ML estimates for real and hypothetical materials (not calculations).

ML-r²SCAN with hybrid band edges predicts that a 1L-MoTe2 channel with a Si0.8B0.2O1.9 dielectric (remark: a learned potential made the glass; this method failed a lab check) has a conduction-edge offset (Si0.8B0.2O1.9 relative to MoTe2) of 2.65 eV.
ML-r²SCAN with hybrid band edges predicts that amorphous Be0.6Mg0.4O1 on InGaP2 (remark: a learned potential made the glass; this method failed a lab check) has a conduction-edge offset (Be0.6Mg0.4O1 relative to InGaP2) of 2.46 eV.
ML-r²SCAN with hybrid band edges predicts that amorphous Zr0.9Sn0.1O1.22N0.52 on 4H-SiC (remark: a learned potential made the glass; this method failed a lab check) has a conduction-edge offset (Zr0.9Sn0.1O1.22N0.52 relative to 4H-SiC) of -0.43 eV.
ML-r²SCAN with hybrid band edges gives amorphous Ge0.6Zn0.4O1.6 on 4H-SiC (remark: a learned potential made the glass; this method failed a lab check) a conduction-edge offset (Ge0.6Zn0.4O1.6 relative to 4H-SiC) of -0.60 eV.
ML-r²SCAN with hybrid band edges predicts that a 1L-MoTe2 channel with a Hf0.8Si0.2O2 dielectric (remark: a learned potential made the glass; this method failed a lab check) has a conduction-edge offset (Hf0.8Si0.2O2 relative to MoTe2) of 1.77 eV.
ML-r²SCAN with hybrid band edges predicts that amorphous La0.8Ga0.2O1.29N0.14 on InAlAs2 (remark: a learned potential made the glass; this method failed a lab check) has a conduction-edge offset (La0.8Ga0.2O1.29N0.14 relative to InAlAs2) of 1.58 eV.
ML-r²SCAN with hybrid band edges gives a GaAs channel with a Ga2Zr2O7 dielectric (remark: a learned potential made the glass; this method failed a lab check) a conduction-edge offset (Ga2Zr2O7 relative to GaAs) of 1.23 eV.
ML-r²SCAN with hybrid band edges predicts that a GaN channel with a SrZrO3 dielectric (remark: a learned potential made the glass; this method failed a lab check) has a conduction-edge offset (SrZrO3 relative to GaN) of 1.74 eV.
ML-r²SCAN with hybrid band edges gives a 1L-WS2 channel with an Al0.9La0.1O1.5 dielectric (remark: a learned potential made the glass; this method failed a lab check) a conduction-edge offset (Al0.9La0.1O1.5 relative to WS2) of 2.18 eV.
ML-r²SCAN with hybrid band edges predicts that a 1L-MoS2 channel with an In2Si2O7 dielectric (remark: a learned potential made the glass; this method failed a lab check) has a conduction-edge offset (In2Si2O7 relative to MoS2) of 0.30 eV.
ML-r²SCAN with hybrid band edges predicts that a 4H-SiC channel with a Ba0.6Ti0.4O1.4 dielectric (remark: a learned potential made the glass; this method failed a lab check) has a conduction-edge offset (Ba0.6Ti0.4O1.4 relative to 4H-SiC) of 0.32 eV.
ML-r²SCAN with hybrid band edges gives amorphous Ti0.9Zr0.1O1.71N0.19 on GaN (remark: a learned potential made the glass; this method failed a lab check) a conduction-edge offset (Ti0.9Zr0.1O1.71N0.19 relative to GaN) of 0.42 eV.